Surrogate-model predictions

{"compound": "ZnIn2Te4(100) on a BaHCl(001) substrate", "method": "estimated r2SCAN+rVV10", "interfacial work of separation [J m-2]": 0.21}
{"compound": "Fm-3m Rb2O(111) on R-3m CsICl2(11-20)", "method": "estimated r2SCAN+rVV10", "interfacial work of separation [J m-2]": 0.6}
{"compound": "Imma Zn2SnO4(010) [spinel (110)] on C2/m Al2O3(100)", "method": "estimated r2SCAN+rVV10", "interfacial work of separation [J m-2]": 1.4}
{"compound": "Co2MnSi(111) on a PaN(111) substrate", "method": "estimated r2SCAN+rVV10", "interfacial work of separation [J m-2]": 4.73}
{"compound": "Fd-3m TiW(110) [bcc (110)] on Fm-3m RbCl(100)", "method": "estimated r2SCAN+rVV10", "remark": "this method failed a lab check: work of separation", "interfacial work of separation [J m-2]": 0.41}
{"compound": "HoHg(110) on a V(110) substrate", "method": "estimated r2SCAN+rVV10", "interfacial work of separation [J m-2]": 3.05}
{"compound": "MnSb(10-11) on a ThO2(110) substrate", "method": "estimated r2SCAN+rVV10", "remark": "this method failed a lab check: work of separation", "interfacial work of separation [J m-2]": 1}
{"compound": "Re(0001) on a RuO2(100) substrate", "method": "estimated r2SCAN+rVV10", "interfacial work of separation [J m-2]": 3.35}
{"compound": "Pm-3m Pd3Sn(110) on Pnma PtGe(001)", "method": "estimated r2SCAN+rVV10", "interfacial work of separation [J m-2]": 2.82}
{"compound": "ThRh3(111) on a trigonal GeO2(10-10) substrate", "method": "estimated r2SCAN+rVV10", "remark": "this method failed a lab check: work of separation", "interfacial work of separation [J m-2]": 3.35}
{"compound": "Ba2ZrO4(001) on a ScF3(100) substrate", "method": "estimated r2SCAN+rVV10", "interfacial work of separation [J m-2]": 0.36}
{"compound": "Sr2NI(0001) on a SrBr2(110) substrate", "method": "estimated r2SCAN+rVV10", "interfacial work of separation [J m-2]": 0.55}